formula	theory	remark	Ec − EF at the interface [eV]
1L-SnO/Pt(100) interface	ML-r2SCAN+rVV10 with HSE06 band edges	this method failed a lab check	2.0
1L-WSSe (S side down)/Ir(111) interface	ML-r2SCAN+rVV10 with HSE06 band edges	this method failed a lab check	0.8